I6Na2O24Pt3Zr (Ccce) was studied in ML-DFT (r2SCAN), where its compression modulus equals 54 GPa. AlLaO6SrTi (P4mm) was studied in ML-r²SCAN+U (remark: without LO-TO splitting), where its highest phonon wavenumber at q = 0 (without LO–TO splitting) equals 794 1/cm. Within ML-r²SCAN+U, F4OV2(11-4) surface (C2/c) (from the bulk band edges) is found to have an IP of 5.99 eV. Within an ML model of a calculation of effective masses (r²SCAN on HSE06's structure, without spin-orbit coupling), ordered Ga0.75Al0.25Te (Cmc21) is found to have an avg. m_h* of 0.43 m_0. Within ML-DFT (r2SCAN), La2ScAlMo2O12 (C2) is found to have a compression modulus of 123 GPa. Within ML-r²SCAN+rVV10, Ag12BaSn4Sr (P4/mmm) is found to have a modulus of elasticity in shear of 23.3 GPa. Ti3Nb3GeAu23 (I4/mmm) was studied in ML-DFT (r2SCAN), where its plasma frequency ω_p equals 3.30 eV. The (11-1) surface of In2TiO5 (C2/c) was studied in ML-DFT (r2SCAN), where its IP equals 6.85 eV. Within ML-r²SCAN+rVV10, C18H20CoCl4Al8 (P-1) is found to have a CBM effective mass of 8.3 m_0. the Gd3Si5/ZnO(000-1) contact was studied in ML-DFT (r2SCAN), where its interfacial energy σ equals -3.69 J/m2. the tetragonal KrF2(101)/trigonal SnS2(0001) interface was studied in ML-r²SCAN+rVV10 (remark: this method failed a lab check), where its ideal work of separation equals 0.16 J/m2. Within ML-DFT (r2SCAN), Al2As4Ga2SeTeZn2(11-20) surface (P3m1) is found to have a surface energy per unit area of 0.58 J/m2. Within ML-r²SCAN+rVV10 with HSE06 band edges, the point defect Sr(Zn) in zinc telluride (P63mc) (remark: further charges may be stable) is found to have an acceptor ionization energy (0/−) of 2.33 eV. TiSe2/monolayer WS2 was studied in ML-r²SCAN+rVV10, where its W_ad (unrelaxed) equals 0.28 J/m2. amorphous Zr35Y32Ta33 oxide was studied in ML-r²SCAN with HSE06's shift (remark: a learned potential made the glass; this method failed a lab check), where its predicted band gap energy by the Tauc method equals 4.96 eV. Within ML-DFT (r2SCAN), GaZn (C2/m) is found to have a plasma frequency ω_p of 9.11 eV.